Cu5Cd2MgGe2Te10 (I-42m) by ML-r²SCAN → formation energy -0.27 eV per atom
ZnGa2SeTe3 (#1) by ML-r²SCAN+rVV10 → mean electron effective mass 0.243 electron masses
HfZrO4 (P21), Hf and Zr on each other's sites, charge: 0 by ML-r²SCAN → energy to exchange two nearby atoms 0.04 eV
KSb2(PO4)(SO4)2 (#2) by ML-r²SCAN → hole mass 3.8 m_e
PbCoGeO4 (#173) by ML-r²SCAN+U → bulk modulus 42.5 GPa
Co2MoN3 (#189), (11-20) face by ML-r²SCAN → surface energy 1.60 J/m²
Cs2MoO3 (#150) by ML-r²SCAN and r²SCAN+rVV10 → static dielectric constant 8.3
MgSnP2 (#44), P vacancy (VP) by ML-r²SCAN with HSE06 band edges (remark: further charges may be stable) → transition level above valence band (+1/0) 0.78 eV
YGaIrO6 (Cm) by ML-r²SCAN → mean electron effective mass 2.60 electron masses
Pt3CuIr2 (P63cm) by ML-r²SCAN → estimated band gap 0.00 eV
CoFe3O8 (#14) by ML-r²SCAN (remark: without LO-TO splitting) → highest zone-center phonon frequency 695 cm⁻¹
TiSiO4 (titanium orthosilicate) (#88), neutral O vacancy (VO), oxygen-rich environment by ML-HSE06 → formation energy 5.16 eV